None of the values below was calculated or measured; each is a machine-learned estimate of what the named method would yield. Some random noise has been added.

Going by ML-estimated r2SCAN, the work of separation for the Ru(0001)/B-ended aluminium diboride-type VB2(0001) boundary decorated with a sheet density of 5.6e14 C atoms per cm² (remark: not checked against measurements) should be 2.75 J/m².
The ML-estimated r2SCAN relaxed work of separation (impurity left on the energetically preferred surface) for an interface holding 7.9e14 F atoms per square centimetre between Pt3Sn(111) and O-ended PdCoO2(0001) (delafossite structure) (remark: not checked against measurements) is 0.40 J/m2.
According to ML-estimated r2SCAN, the interfacial work of separation (both surfaces relaxed, impurity retained by the one that binds it more strongly) for the Al(111)-on-AlF3(01-12) (rhombohedral trifluoride structure) interface carrying 3.5 atoms of F per square nanometre (remark: not checked against measurements) equals 1.1 J/m².
In this work, the interfacial work of separation (both surfaces relaxed, impurity retained by the one that binds it more strongly) for ReB2(10-10) (rhenium diboride structure) covered first with a sheet density of 5.8e14 Cl atoms per cm² and then with Ir(111) (remark: not checked against measurements) at the ML-estimated r2SCAN level is 0.2 J/m2.
